Surrogate-model predictions

| Crystal | Space group | Case | Theory | Remark | Result |
|---|---|---|---|---|---|
| silicon | - | complex of P in place of one Si atom and interstitial Na | surrogate HSE06 | - | binding energy for all-neutral constituents 0.07 eV |
| C | Fd-3m | germanium replacing a carbon atom next to a N_i interstitial | ML-estimated HSE06 | - | energy lowering upon pairing, Ge_C(0) + N_i(+1) → Ge_C–N_i(+1) 0.53 eV |
| wurtzite GaN | P63mc | interstitial Na as a nearest neighbour of interstitial N | ML-HSE06 | shallow levels aren't counted | +1/0 thermodynamic level (from VBM) 1.81 eV |
| zinc-blende AlAs | - | substitutional Ge on the Al sublattice next to a Li interstitial | ML-predicted HSE06 | shallow levels aren't counted | thermodynamic +2/0 level above the valence band 1.83 eV |